Pd15Ag2La3 (Cmcm, No. 63) / ML-r²SCAN / localized surface plasmon resonance quality factor −ε1/ε2 at 633 nm 0.1